Predictions of a model fitted to DFT for materials that may not exist (not calculations)

With ML-r2SCAN+rVV10, we obtain for a film of TaMoN(001) (P4/nmm) on NdPt2(111) (Fd-3m) (remark: this method failed a lab check) a work of separation of 2.30 J/m². With ML-r2SCAN+rVV10, we obtain for a film of HfS2(0001) (P-3m1) on NaHF2(01-12) (R-3m) (remark: this method failed a lab check) a work of separation of 0.18 J/m². With ML-r2SCAN+rVV10, we obtain for P-3m1 La2O2S(0001) on P63/mmc WSe2(0001), fit 2 (remark: this method failed a lab check) a work of separation of 0.36 J/m². With ML-r2SCAN+rVV10, we obtain for a film of PdSi(011) (Pnma) on Ba2ZnN2(110) (I4/mmm), coincidence cell 4 (remark: this method failed a lab check) a work of separation of 1.80 J/m². With ML-r2SCAN+rVV10, we obtain for a film of AlN(0001)B (P63mc) on ThCl4(001) (I41/amd) (remark: this method failed a lab check) a work of separation of 1.30 J/m². With ML-r2SCAN+rVV10, we obtain for a film of La2O2Te(101) (I4/mmm) on RbYS2(0001) (R-3m) (remark: this method failed a lab check) a work of separation of 0.71 J/m². Calculations on a film of VP(10-10) (P63/mmc) on NdTe(100) (Fm-3m) with ML-r2SCAN+rVV10 (remark: this method failed a lab check) yield a work of separation of 1.43 J/m². Calculations on a film of Cr3Si(111) (Pm-3n) on CaGa2As2(11-20) (R-3m) with ML-r2SCAN+rVV10 (remark: this method failed a lab check) yield a work of separation of 2.77 J/m². Calculations on Pm-3m NbRh3(111) on P63/mmc MnTe(0001) with ML-r2SCAN+rVV10 (remark: this method failed a lab check) yield a work of separation of 2.26 J/m². Calculations on a film of YGa2(10-11) (P6/mmm) on CuGaS2(101) (I-42d), coincidence cell 2 with ML-r2SCAN+rVV10 (remark: this method failed a lab check) yield a work of separation of 1.35 J/m². With ML-r2SCAN+rVV10, we obtain for F-43m InP(100) on I-42d CuGaSe2(101) (remark: this method failed a lab check) a work of separation of 1.13 J/m². With ML-r2SCAN+rVV10, we obtain for a film of MgSe2(100) (Pa-3) on CaMg2Sb2(0001) (P-3m1) (remark: this method failed a lab check) a work of separation of 0.70 J/m². With ML-r2SCAN+rVV10, we obtain for a film of Ca4Bi2O(001) (I4/mmm) on NbB2(10-11) (P6/mmm), coincidence cell 2 (remark: this method failed a lab check) a work of separation of 1.18 J/m². With ML-r2SCAN+rVV10, we obtain for a film of Ga(001) (Cmce) on ScAl3N4(010) (Cm) [wurtzite (11-20)] (remark: this method failed a lab check) a work of separation of 1.37 J/m². With ML-r2SCAN+rVV10, we obtain for a film of CdSe(111)A (F-43m) on Ti3Al(0001) (P63/mmc) (remark: this method failed a lab check) a work of separation of 2.31 J/m². Calculations on a film of Sb2Se3(100) (Pnma) on SrSe(100) (Fm-3m) with ML-r2SCAN+rVV10 (remark: this method failed a lab check) yield a work of separation of 0.32 J/m². Calculations on a film of Gd2O3(110) (Ia-3) on RbNdS2(10-14) (R-3m) with ML-r2SCAN+rVV10 (remark: this method failed a lab check) yield a work of separation of 0.96 J/m². With ML-r2SCAN+rVV10, we obtain for Fm-3m LiCl(100) on Fm-3m Tl2PtCl6(100) (remark: this method failed a lab check) a work of separation of 0.18 J/m². With ML-r2SCAN+rVV10, we obtain for a film of Fe(110) (Im-3m) on MgB4(001) (Pnma) (remark: this method failed a lab check) a work of separation of 3.84 J/m². With ML-r2SCAN+rVV10, we obtain for a film of LaN(100) (Fm-3m) on C(111) (Fd-3m) (remark: this method failed a lab check) a work of separation of 2.79 J/m². Calculations on a film of Ta2C(01-11) (P-3m1) on Na2Te(111) (Fm-3m) with ML-r2SCAN+rVV10 (remark: this method failed a lab check) yield a work of separation of 0.68 J/m². With ML-r2SCAN+rVV10, we obtain for a film of YGe(001) (Cmcm) on Au(111) (Fm-3m) (remark: this method failed a lab check) a work of separation of 2.24 J/m². Calculations on a film of SnO2(100) (P42/mnm) on PrMg(111) (Pm-3m), coincidence cell 3 with ML-r2SCAN+rVV10 (remark: this method failed a lab check) yield a work of separation of 3.93 J/m². With ML-r2SCAN+rVV10, we obtain for a film of LaB6(111) (Pm-3m) on MoO2(101) (P42/mnm) (remark: this method failed a lab check) a work of separation of 1.90 J/m².